At the ML-r2SCAN with HSE06's shift level, glassy Se₀.₅₃S₀.₃₈Si₀.₀₉ (remark: a learned potential made the glass; this method failed a lab check) shows an estimated Tauc gap of 1.8 eV.
At the ML-r2SCAN+rVV10 level, the Bi(0001)/GaPO₄(011̄2) (berlinite structure) interface (remark: this method failed a lab check) shows a work of separation of 0.3 J/m².
According to ML-r2SCAN+U, CrTi3Sn2(PO4)6 (R3) has a hole mass of 27 m_e.
According to ML-r2SCAN, glassy H₀.₆₉Si₀.₁₄Zr₀.₁₃N₀.₀₄ (1.844 g/cm3) (remark: a learned potential made the glass) has a static dielectric constant of 11.
At the ML-r2SCAN+rVV10 level, the ThTe₄I bilayer (remark: this method failed a lab check) shows a work of separation of 0.28 J/m².
At the ML-r2SCAN level, neutral V_Al in GaAl₂P₃ (Cc) (Al-rich) shows a formation energy of 5.3 eV.
According to ML-r2SCAN+rVV10 with HSE06 band edges, the In(101)/Sr₂TiO₄(001) (K2NiF4 structure) interface has an electron barrier of 0.3 eV.
At the ML-HSE06 level, Rh_Tl in Tl₄In₂Ag₆Se₉S₃ (C2) (remark: further charges may be stable) shows a transition level above valence band (+1/0) of 0.2 eV.